Machine-learning estimates, not calculations

Pm-3m NbO(100) grown on Pm-3m NdCd(100)
functional: estimated r²SCAN+rVV10
work of interfacial separation: 2.72 J/m^2

Pm-3m TiRe(100) grown on C2/m CuAl(001)
functional: estimated r²SCAN+rVV10
work of interfacial separation: 4.11 J/m^2